# Properties predicted by machine learning for possibly hypothetical materials

When a (201) slab of Ba(SH)2 in C2, no. 5 is calculated with ML-r²SCAN+rVV10, the ionization potential is 5.4 eV.
We ran ML-r²SCAN+rVV10 on a (0001) slab of ordered Na0.5Li0.5ScTe2 in P-3m1, no. 164 and found that its ionization potential is 3.1 eV.
When a (110) slab of YAlN2 in I-42d, no. 122 is calculated with ML-r²SCAN+D4, the ionization potential is 3.9 eV.
When a (010) slab of MgBe2O3 in Cmc21, no. 36 is calculated with ML-DFT-r2SCAN, the ionization potential is 6.4 eV.
We ran ML-DFT-r2SCAN on a (10-1) slab of CH7N7O4 in Pc, no. 7 and found that its ionization potential is 6.6 eV.
When the (061) surface of SrZnNiO3 in Cmcm is calculated with ML-r²SCAN+rVV10, the ionization potential is 3.9 eV.
When a (001) slab of Ag2MgGeSe4 in I-42m, no. 121 is calculated with ML-r²SCAN+rVV10, the ionization potential is 5.3 eV.
We ran ML-r²SCAN+rVV10 on a (011) slab of C30H18N4O6 in P1, no. 1 and found that its ionization potential is 5.8 eV.
We ran ML-DFT-r2SCAN on a (101) slab of YNb3O9 in P21/m, no. 11 and found that its ionization potential is 7.3 eV.
We ran ML-DFT-r2SCAN on a (10-11) slab of (BrH4)3Ta3Cl10 in R-3m, no. 166 and found that its ionization potential is 5.0 eV.
We ran ML-r²SCAN+rVV10 on a (011) slab of Ba28P18S17 in Cccm, no. 66 and found that its ionization potential is 3.0 eV.
When a (110) slab of AgAuIn2S4 in I-4, no. 82 is calculated with ML-r²SCAN+rVV10, the ionization potential is 5.8 eV.
We ran ML-DFT-r2SCAN on the (100) surface of Cs2Rb2MgMnSn2 in Cmcm and found that its ionization potential is 1.6 eV.
We ran ML-DFT-r2SCAN on a (100) slab of ScOF in Pbcm, no. 57 and found that its ionization potential is 7.5 eV.
We ran ML-r²SCAN+rVV10 on the (110) surface of K3VO4 in P213 and found that its ionization potential is 5.1 eV.
When a (001) slab of Sr8Bi3SbTe2 in Pm, no. 6 is calculated with ML-DFT-r2SCAN, the ionization potential is 3.2 eV.
When a (100) slab of Ba3V2O8 in P21, no. 4 is calculated with ML-DFT-r2SCAN, the ionization potential is 5.7 eV.
When the (001) surface of KNaCa2Re2O10 in P4/nmm is calculated with ML-DFT-r2SCAN, the ionization potential is 5.2 eV.
When the (0001) surface of Ba3(AsO4)2 in R-3m is calculated with ML-DFT-r2SCAN, the ionization potential is 4.7 eV.
We ran ML-r²SCAN+U+rVV10 on a (100) slab of CuCrO4 in P21, no. 4 and found that its ionization potential is 8.1 eV.
When a (0001) slab of AlGeO3 in P-31m, no. 162 is calculated with ML-DFT-r2SCAN, the ionization potential is 5.5 eV.
When a (001) slab of Mg7MnMo16O32 in I-42m, no. 121 is calculated with ML-r²SCAN+U, the ionization potential is 4.3 eV.
We ran ML-DFT-r2SCAN on the (110) surface of Mg2Zr3O8 in P4332 and found that its ionization potential is 6.8 eV.
We ran ML-DFT-r2SCAN on the (101) surface of Ga4TiO8 in C2/m and found that its ionization potential is 7.6 eV.